Estimates for ideal, clean interfaces

ML-predicted r2SCAN+rVV10 predicts that the body-centered cubic W(110)/hexagonal close-packed Lu(10$\bar{1}$1) interface has a separation work of 4.02 J m⁻².

ML-predicted r2SCAN+rVV10 gives the TiSi$_2$(010) [Cmcm]/3C-Ag(100) interface a separation work of 2.36 J m⁻².

ML-predicted r2SCAN+rVV10 predicts that I41md NbAs(001) on Pm-3m CsHgF3(100) (remark: this method failed a lab check: work of separation) has a separation work of 4.41 J m⁻².

ML-predicted r2SCAN+rVV10 gives Pm-3m YPd3(111) on R-3m SnSb2Te4(0001) (remark: this method failed a lab check: work of separation) a separation work of 1.4 J m⁻².

ML-predicted r2SCAN+rVV10 predicts that the cubic LaRh$_2$(111)/tetragonal TaRu(110) interface has a separation work of 3.46 J m⁻².

ML-predicted r2SCAN+rVV10 predicts that the monoclinic TaAs$_2$(10$\bar{1}$)/corundum-type Cr$_2$O$_3$(0001) interface (remark: this method failed a lab check: work of separation) has a separation work of 0.83 J m⁻².

ML-predicted r2SCAN+rVV10 gives the cubic YH$_2$(111)/cubic HoTl(100) interface a separation work of 1.61 J m⁻².

ML-predicted r2SCAN+rVV10 gives Cmcm YGe3(001) on P4/nmm LaOCl(001) (remark: this method failed a lab check: work of separation) a separation work of 0.39 J m⁻².

ML-predicted r2SCAN+rVV10 gives I4/mmm Ba4Sb2O(001) on R-3m SnSb2Te4(0001) a separation work of 0.51 J m⁻².

ML-predicted r2SCAN+rVV10 predicts that a Cd(0001)/BN(0001) (layered boron nitride structure) stack (remark: this method failed its lab check) has an ideal work of separation (W$_{sep}$) of 0.29 J m⁻².

ML-predicted r2SCAN+rVV10 gives the rhombohedral As(0001)/rutile-type RuO$_2$(100) interface a separation work of 0.7 J m⁻².

ML-predicted r2SCAN+rVV10 predicts that the hexagonal Ti(0001)/cubic PrN(100) interface (remark: this method failed a lab check: work of separation) has a separation work of 2.75 J m⁻².